Properties predicted by machine learning (not simulated directly).

Calculations on MgSr2CrN4 [No. 31] with ML-DFT (r2SCAN) yield a Ranganathan–Ostoja-Starzewski anisotropy index of 1.82. Calculations on Ba2Bi2O5 [No. 62] with ML-DFT (r2SCAN) yield a Ranganathan–Ostoja-Starzewski anisotropy index of 0.45. With ML-r2SCAN+U, we obtain for VAlIrO6 [No. 163] a Ranganathan–Ostoja-Starzewski anisotropy index of 0.48. With ML-DFT (r2SCAN), we obtain for Pt2Pd [No. 62] a Ranganathan–Ostoja-Starzewski anisotropy index of 0.68. Calculations on YbTeSc [No. 189] with ML-DFT (r2SCAN) yield a Ranganathan–Ostoja-Starzewski anisotropy index of 0.29. With ML-DFT (r2SCAN), we obtain for SmY3O6 [No. 5] a Ranganathan–Ostoja-Starzewski anisotropy index of 0.087. Calculations on La(OH)2Cl [Immm] with ML-DFT (r2SCAN) yield a Ranganathan–Ostoja-Starzewski anisotropy index of 1.97. Calculations on Ba4Be8Ga3Bi2Au3 [P-4m2] with ML-DFT (r2SCAN) yield a Ranganathan–Ostoja-Starzewski anisotropy index of 0.56. With ML-r2SCAN+U, we obtain for Sr4Ni7Ag3Pd3O22 [No. 156] a Ranganathan–Ostoja-Starzewski anisotropy index of 0.30. With ML-DFT (r2SCAN), we obtain for Zr2Cr4Ge5 [No. 72] a Ranganathan–Ostoja-Starzewski anisotropy index of 0.114. With ML-r2SCAN+rVV10, we obtain for SrBa3Ni2 [C2/m] a Ranganathan–Ostoja-Starzewski anisotropy index of 1.78. Calculations on P9H11Cu2Li15 [No. 2] with ML-r2SCAN+rVV10 yield a Ranganathan–Ostoja-Starzewski anisotropy index of 0.49. Calculations on ZnGa2GeN4 [I-42m] with ML-DFT (r2SCAN) yield a Ranganathan–Ostoja-Starzewski anisotropy index of 1.03. With ML-DFT (r2SCAN), we obtain for La2SnAu4Al3 [No. 115] a Ranganathan–Ostoja-Starzewski anisotropy index of 0.30. Calculations on Co2Tc16Sn6Pd3Pt24 [No. 71] with ML-DFT (r2SCAN) yield a Ranganathan–Ostoja-Starzewski anisotropy index of 0.41. Calculations on Al2VZn5 [No. 55] with ML-DFT (r2SCAN) yield a Ranganathan–Ostoja-Starzewski anisotropy index of 0.48. With ML-DFT (r2SCAN), we obtain for Ca3Sn7In4 [No. 118] a Ranganathan–Ostoja-Starzewski anisotropy index of 1.34. With ML-DFT (r2SCAN), we obtain for LaAl27P3Se2 [No. 25] a Ranganathan–Ostoja-Starzewski anisotropy index of 0.222. With ML-r2SCAN+rVV10, we obtain for Li2SiSe3 [No. 12] a Ranganathan–Ostoja-Starzewski anisotropy index of 1.01. With ML-DFT (r2SCAN), we obtain for CaRh2Ge [No. 194] a Ranganathan–Ostoja-Starzewski anisotropy index of 0.30. Calculations on Sc2Mg2Pd [No. 139] with ML-DFT (r2SCAN) yield a Ranganathan–Ostoja-Starzewski anisotropy index of 1.65. With ML-DFT (r2SCAN), we obtain for ordered Sr1.5Ca0.5Si [No. 5] a Ranganathan–Ostoja-Starzewski anisotropy index of 0.38. With ML-DFT (r2SCAN), we obtain for Ta3N2 [No. 136] a Ranganathan–Ostoja-Starzewski anisotropy index of 0.56. Calculations on SnSeS [No. 62] with ML-r2SCAN+rVV10 yield a Ranganathan–Ostoja-Starzewski anisotropy index of 3.0.